Learned estimates of DFT results

With ML-DFT-HSE06, we obtain for a (10-10) slab of PbS2 (lead(IV) sulfide) (P-3m1) (from the bulk band edges) an ionization energy of 6.4 eV.
Calculations on a (010) slab of KOH (potassium hydroxide) (Cmc2_1) (from the bulk band edges) with ML-DFT-r2SCAN yield an ionization energy of 4.0 eV.
With ML-DFT-r2SCAN, we obtain for the (100) surface of Ac2Be2GeO7 (P-421m) (from the bulk band edges) an ionization energy of 5.5 eV.
With ML-DFT-r2SCAN, we obtain for the (20-1) FeO3Ti surface (C2/m) (from the bulk band edges) an ionization energy of 4.8 eV.
Calculations on the (010) O5SbTa surface (Cc) (from the bulk band edges) with ML-DFT-r2SCAN yield an ionization energy of 8.5 eV.
With ML-r2SCAN+rVV10, we obtain for the (11-1) surface of Rb4TlSb3Au2Cl24 (P1) (from the bulk band edges) an ionization energy of 7.1 eV.
Calculations on the (120) CsGaP4Si3 surface (P2_1/m) (from the bulk band edges) with ML-DFT-HSE06 yield an ionization energy of 4.6 eV.
Calculations on the (010) In3LaO6 surface (Pmc2_1) (from the bulk band edges) with ML-DFT-HSE06 yield an ionization energy of 7.6 eV.
With ML-DFT-r2SCAN, we obtain for the (041) Lu2Mg2O5 surface (Cmcm) (from the bulk band edges) an ionization energy of 5.5 eV.
With ML-r2SCAN+rVV10, we obtain for the (102) InO3Sb surface (Pnma) (from the bulk band edges) an ionization energy of 5.7 eV.
With ML-r2SCAN+rVV10, we obtain for the (100) LiPb2Te4V surface (P-42m) (from the bulk band edges) an ionization energy of 4.8 eV.
Calculations on the (100) CrHInO4 surface (P2_1/c) (from the bulk band edges) with ML-DFT-HSE06 yield an ionization energy of 7.5 eV.